# Machine-learning estimates for known or invented materials

With ML-HSE06, we obtain for a (211)-oriented surface of LiClF4 (I-4) (from the bulk band edges) an E_vac − E_VBM of 9.83 eV.
With ML-r2SCAN+rVV10, we obtain for Fe(110) on YF3(010) (β-YF3 structure) (remark: this method failed a lab check) a work of interfacial separation per unit area of 0.56 J/m^2.
With ML-r2SCAN+rVV10, we obtain for Ba8Ca8Ag7Au (P-1) a predicted band gap of 0.00 eV.
With ML-HSE06, we obtain for YLuPt2Se2O5 (Cc) an electronic dielectric constant of 6.92.
With ML-r2SCAN, we obtain for NdEr3H24Ir4 (R-3m) (at 300 K) an isotope-pure lattice thermal conductivity (LTC) of 2.92 W/(m·K).
Calculations on the GaP1−xSbx (x = 0.6875)/InxAl1−xAs (x = 0.5625) heterojunction, strained to InP (001) with ML-HSE06 with spin–orbit coupling (remark: this method failed a lab check) yield a conduction band discontinuity ΔE_c (positive if higher in In0.5625Al0.4375As) of -0.29 eV.
Calculations on amorphous Zn54Bi25W15In6 oxide with ML-r2SCAN with HSE06's shift (remark: a learned potential made the glass; this method failed a lab check) yield a predicted Tauc-plot optical bandgap of 3.41 eV.
With ML-r2SCAN, we obtain for MgTeMo2 (P4mm) a Drude plasma frequency of 2.57 eV.
Calculations on P-4m2 Si3Ge(110) [diamond structure (100)] on Pnnm FeSe2(010) with ML-r2SCAN+rVV10 with HSE06 band edges yield a valence band discontinuity ΔE_v (positive if higher in Si3Ge) of 0.27 eV.
Calculations on Mg at the Y position in SrYF5 (C2/c) with ML-r2SCAN with HSE06 band edges (remark: further charges may be stable) yield a (0/-1) defect level above the top of the valence band of 2.79 eV.
Calculations on a (010)-oriented surface of LiSbO3 (lithium antimonate) (C2/c) with ML-r2SCAN yield a surface energy σ of 0.93 J/m^2.
Calculations on the (11-24) surface of PtMo2C3 (P-6m2) with ML-r2SCAN yield a work function of 4.66 eV.
Calculations on Sb3AsSe3 (R-3m) with ML-HSE06 yield a predicted band gap of 0.00 eV.
With ML-r2SCAN+rVV10, we obtain for the Mo(110)/CuGaS2(103) interface (remark: this method failed a lab check) an interface separation energy of 2.69 J/m^2.
With ML-r2SCAN, we obtain for a (201)-oriented surface of MgO3Ge2 (C2/m) a surface energy σ of 0.37 J/m^2.
With ML-r2SCAN, we obtain for the Ag3Nb/SiO2 interface (remark: a learned potential made the glass; this method failed a lab check) an effective work function of 3.92 eV.